Estimated by a model fitted to DFT

crystal  symmetry  system  method  binding energy (As_Hf[3−] + Nb_Hf[3−] ⇌ (As_Hf-Nb_Hf)[6−], positive means attraction) [eV]
orthorhombic Hf1 O2  Pca21  Nb_Hf–As_Hf complex  ML-estimated HSE06  -0.46